Machine-learning estimates, not calculations

formula & space group & system & functional & remark & result \\
\hline
WS2 & P63/mmc & interstitial Pd diffusion, bulk 2H, charge 0 & ML-predicted HSE06 & - & migration enthalpy 0.89 eV \\
beta-Ga2O3 & C2/m & complex of tin replacing a gallium atom and an extra, interstitial copper atom & ML-estimated HSE06 & shallow levels aren't counted & transition level above valence band (+3/+2) 1.44 eV \\
rutile SnO2 & P42/mnm & B_Sn-Mg_Sn pair & surrogate HSE06 & - & energy lowering upon pairing, B_Sn(-1) + Mg_Sn(0) → B_Sn–Mg_Sn(-1) 1.18 eV \\
monoclinic HfO2 & - & Cu interstitial next to interstitial F & ML-HSE06 & - & energy released by the reaction Cu_i(+2) + F_i(0) → Cu_i–F_i(+2) 0.57 eV \\
fluorite CaF2 & - & As(i), q = -1 & surrogate HSE06 & - & energy barrier for diffusion (excluding formation) 0.68 eV \\
bulk hexagonal BN & - & complex of a single P atom replacing N and the Ga_B substitutional defect at nearest-neighbour separation & ML-estimated HSE06 & - & energy gain upon Ga_B(-2) + P_N(0) → Ga_B–P_N(-2) 1.31 eV \\
cubic scandia & - & complex of substitutional Mo on the Sc site and an interstitial vanadium atom & surrogate HSE06 & shallow levels aren't counted & transition level above valence band (+2/+1) 3.72 eV \\
HfZrO4 & Pc & complex of a Mg_Hf substitution and a Na_Zr substitution, an ordered alloy & surrogate HSE06 & shallow levels aren't counted & transition level for +1/0 relative to the VBM 0.69 eV \\
crystalline InGaZnO4, with Ga and Zn ordered in rows & - & N on O's site next to Sr on Zn's site & surrogate HSE06 & shallow levels aren't counted & transition level below conduction band (0/-1) 0.86 eV \\
diamond (C) & - & Ge on C's site next to interstitial F & ML-HSE06 & - & complex binding energy for total charge 0 0.41 eV \\
monoclinic zirconium(IV) oxide & P2$_1$/c, monoclinic & diffusion of interstitial vanadium, charge state +4 & estimated DFT-r2SCAN & - & migration barrier 2.2 eV \\
zinc-blende InP & - & complex of Ga occupying one P site and Si occupying one In site at nearest-neighbour separation & estimated HSE06 & - & binding energy of the complex formed via Ga_P(-1) + Si_In(+1) → Ga_P–Si_In(0) 0.78 eV \\
zinc-blende ZnTe & - & Nb occupying one Zn site as a nearest neighbour of O at an interstitial site & ML-estimated HSE06 & shallow levels aren't counted & transition level above valence band (+1/0) 1.3 eV \\
α-Al2O3 & R-3c & interstitial C beside a Te_O substitution & surrogate HSE06 & - & binding energy associated with Te_O(0) + C_i(+1) → Te_O–C_i(+1) 0.85 eV \\
α-quartz SiO2 & - & nearest-neighbour pair of an interstitial Na atom and interstitial H & estimated HSE06 & - & energy lowering upon pairing, H_i(-1) + Na_i(+1) → H_i–Na_i(0) 1.76 eV \\
wurtzite ZnO & - & Al_Zn-F_i complex & ML-HSE06 & shallow levels aren't counted & transition level above valence band (+1/0) 0.07 eV \\
2H-WSe2 & - & Na_W substitutional defect as a nearest neighbour of an extra W atom between lattice sites & ML-estimated HSE06 & - & binding energy of the neutral pair 3.61 eV \\
silicon & - & Se on the Si sublattice with one F atom in place of a host Si atom as its nearest neighbour & surrogate HSE06 & - & binding energy for E_F pinned at the conduction band's bottom 2.53 eV \\
4H-SiC & - & extra F atom between lattice sites immediately neighbouring a single Te atom replacing Si & ML-estimated HSE06 & shallow levels aren't counted & ε(+1/-1) above the valence band maximum 2.65 eV \\
zinc-blende GaAs & - & As substituting for Ga with K occupying one Ga site as its nearest neighbour & ML-HSE06 & - & equilibrium binding energy at the conduction band's bottom 0.35 eV \\
anatase TiO2 & - & Mn_Ti-Sc_Ti complex & estimated HSE06 & - & binding energy (positive if they attract) (Mn_Ti(0) + Sc_Ti(-1) → Mn_Ti–Sc_Ti(-1)) 0.03 eV \\
Si3N4 & P63/m & Be interstitial [0], β-phase & ML-estimated r2SCAN & - & kinetic barrier to long-range diffusion 0.63 eV \\
cuprite Cu2O & - & interstitial F next to a H_i interstitial & ML-predicted HSE06 & - & binding energy with the Fermi level at the valence band's top 0.93 eV \\
hexagonal La2O3 & P-3m1 & nearest-neighbor pair of a Ni interstitial and a V_La vacancy & estimated HSE06 & - & reaction energy gain for v_La(-3) + Ni_i(+2) → v_La–Ni_i(-1) 2.51 eV \\
cubic Y2O3 & - & nearest-neighbour configuration of Be substituting for Y and one Cl atom in place of a host O atom & surrogate HSE06 & - & defect-pair binding energy for Be_Y(+2) + Cl_O(+1) → Be_Y–Cl_O(+3) 1.3 eV \\
wurtzite BeO & - & one Sb atom in place of a host Be atom as a nearest neighbour of the O vacancy & surrogate HSE06 & shallow levels aren't counted & transition level above valence band (0/-1) 6.63 eV \\
wurtzite GaN & - & interstitial F next to interstitial Na & ML-estimated HSE06 & - & E_B (neutral) 3.37 eV \\
hafnon, HfSiO4 & - & Cd_Si-V_Si complex & ML-HSE06 & - & stabilization energy of the pair in Cd_Si(-2) + v_Si(-1) → Cd_Si–v_Si(-3) 0.04 eV \\
rock-salt MgO & - & complex of a Cl_O substitution and a Mn_i interstitial & ML-HSE06 & shallow levels aren't counted & thermodynamic charge transition level (+4/+3) from the valence band 1.37 eV \\
2H-AlN & - & Fe on Al's site next to Zn on Al's site & surrogate HSE06 & - & binding energy with pair and constituents neutral 0.34 eV \\
rutile GeO2 & P42/mnm & Y replacing a Ge atom paired with interstitial Ni & ML-estimated HSE06 & - & binding energy (positive if they attract) (Fermi level at mid-gap) 1.13 eV \\
Ge & - & +1 state of K_i, diamond-cubic & ML-predicted r2SCAN & - & migration energy 1.32 eV \\